Approximate values from a learned model for known or invented materials.

orthorhombic HfTi$_{3}$Sn$_{6}$O$_{20}$ (hafnium titanium tin oxide) (Cmmm, #65) by ML-DFT-r2SCAN => r2SCAN high-frequency relative permittivity 4.81
garnet-type Ca$_{3}$Lu$_{2}$Ge$_{3}$O$_{12}$ by ML-r2SCANh => clamped-ion dielectric permittivity ε(∞) 3.29
orthorhombic RaCd$_{6}$Ga$_{3}$Ag$_{3}$Se$_{13}$ (Pmn2$_{1}$, #31) by ML-DFT-r2SCAN => clamped-ion dielectric permittivity ε(∞) 6.78
hexagonal BaNaSrAcP$_{2}$O (P$\bar{6}$, #174) by ML-r2SCAN and r2SCAN+rVV10 => clamped-ion dielectric permittivity ε(∞) 6.94
triclinic K$_{4}$Ag$_{3}$O$_{6}$ (potassium silver oxide) (P1, #1) by ML-HSE06, on the structure from r2SCAN => clamped-ion dielectric permittivity ε(∞) 3.96
BiGaO3 (Pmc21) by ML-DFT-r2SCAN => clamped-ion dielectric permittivity ε(∞) 5.31
monoclinic La$_{23}$GdCu$_{7}$AuO$_{48}$ (Cm, #8) by ML-r2SCAN+U and HSE06 => clamped-ion dielectric permittivity ε(∞) 4.75
triclinic Er$_{4}$Zr$_{3}$O$_{12}$ (erbium zirconium oxide) (P$\bar{1}$, #2) by ML-DFT-r2SCAN => r2SCAN high-frequency relative permittivity 4.24
CdIn2GeP4 (I-4) by ML-DFT-r2SCAN => r2SCAN high-frequency relative permittivity 10.5
orthorhombic Ca$_{5}$Ge$_{2}$P$_{6}$ (Pbam, #55) by ML-r2SCAN and r2SCAN+rVV10 => clamped-ion dielectric permittivity ε(∞) 9.4
rhombohedral Na$_{2}$VBi$_{9}$O$_{18}$ (sodium vanadium bismuth oxide) (R3, #146) by ML-DFT-r2SCAN => r2SCAN high-frequency relative permittivity 5.89
KInGeO4 (Pnma) by ML-DFT-HSE06 => clamped-ion dielectric permittivity ε(∞) 3.09
orthorhombic RaSc$_{3}$H$_{3}$O$_{7}$ (Cmc2$_{1}$, #36) by ML-DFT-HSE06 => clamped-ion dielectric permittivity ε(∞) 3.48
orthorhombic Zn$_{2}$MnSnO$_{6}$ (zinc manganese tin oxide) (Imma, #74) by ML-DFT-HSE06 => clamped-ion dielectric permittivity ε(∞) 4.75
Nd2O2S (P-3m1) by ML-DFT-r2SCAN => r2SCAN high-frequency relative permittivity 4.83
monoclinic BaPt(AsO$_{4}$)$_{2}$ (C2/m, #12) by ML-DFT-HSE06 => clamped-ion dielectric permittivity ε(∞) 3.53
rhombohedral Ra$_{3}$(VO$_{4}$)$_{2}$ (R$\bar{3}$m, #166) by ML-DFT-HSE06 => clamped-ion dielectric permittivity ε(∞) 3.49
trigonal WSbAsSe$_{2}$ (P312, #149) by ML-DFT-HSE06 => clamped-ion dielectric permittivity ε(∞) 13.4
monoclinic FrCsGa$_{2}$H$_{8}$ (francium cesium gallium hydride) (C2/m, #12) by ML-DFT-r2SCAN => r2SCAN high-frequency relative permittivity 2.60
triclinic Li$_{2}$C$_{6}$H$_{4}$O$_{8}$Te$_{2}$·2H$_{2}$O (P$\bar{1}$, #2) by ML-DFT-HSE06 => clamped-ion dielectric permittivity ε(∞) 3.05
monoclinic Cs$_{7}$TiCo$_{3}$Cu$_{3}$F$_{28}$ (C2/c, #15) by ML-HSE06, on the structure from r2SCAN+U => clamped-ion dielectric permittivity ε(∞) 2.56
monoclinic La$_{4}$MgTi$_{3}$O$_{12}$ (lanthanum magnesium titanium oxide) (P2$_{1}$/m, #11) by ML-r2SCAN+U and HSE06 => clamped-ion dielectric permittivity ε(∞) 4.96
orthorhombic Gd$_{2}$HfO$_{5}$ (gadolinium hafnium oxide) (Pnma, #62) by ML-r2SCAN and HSE06 => clamped-ion dielectric permittivity ε(∞) 3.89
orthorhombic NaCuHfSeS$_{2}$ (Cmcm, #63) by ML-DFT-r2SCAN => r2SCAN high-frequency relative permittivity 7.38
MgSb2F12 (P-1) by ML-PBEsol+U => clamped-ion dielectric permittivity ε(∞) 2.14
tetragonal B$_{3}$GaN$_{4}$ (I$\bar{4}$2m, #121) by ML-DFT-r2SCAN => r2SCAN high-frequency relative permittivity 4.86
Ba2ZnNiO4 (P-4) by ML-DFT-r2SCAN => r2SCAN high-frequency relative permittivity 4.72
monoclinic Mn$_{2}$SnF$_{6}$ (manganese tin fluoride) (C2/m, #12) by ML-DFT-HSE06 => clamped-ion dielectric permittivity ε(∞) 2.62
triclinic Na$_{2}$HfSi$_{2}$O$_{7}$ (P$\bar{1}$, #2) by ML-r2SCAN and HSE06 => clamped-ion dielectric permittivity ε(∞) 2.71
NiHfO3 (R-3) by ML-DFT-r2SCAN => clamped-ion dielectric permittivity ε(∞) 4.70
triclinic Ag$_{3}$Fe(PO$_{4}$)$_{2}$ (P$\bar{1}$, #2) by ML-DFT-HSE06 => clamped-ion dielectric permittivity ε(∞) 3.79
trigonal Pd$_{3}$V$_{2}$O$_{8}$ (palladium vanadium oxide) (P$\bar{3}$m1, #164) by ML-r2SCAN and r2SCAN+rVV10 => clamped-ion dielectric permittivity ε(∞) 6.26